Surrogate-model predictions

formula & space group & system & method & remark & result \\
\hline
4H-SiC & - & complex of substitutional F on the C sublattice and Sb replacing a Si atom & ML-HSE06 & shallow levels aren't counted & transition level above valence band (+2/+1) 2.04 eV \\
o-HfO2 & Pca21 & As on the O sublattice and substitutional Fe on the Hf site on neighbouring sites & ML-estimated HSE06 & - & binding energy (positive if they attract) (As_O(+5) + Fe_Hf(-1) → As_O–Fe_Hf(+4)) 2.24 eV \\
silicon & - & nearest-neighbour configuration of Se occupying one Si site and substitutional Ta on the Si site & ML-predicted HSE06 & shallow levels aren't counted & ε(+2/+1) measured down from the conduction band edge 1.01 eV \\
tetragonal ZrO2 & - & 0 state of He(i) & ML-estimated r2SCAN & - & migration enthalpy 1.22 eV \\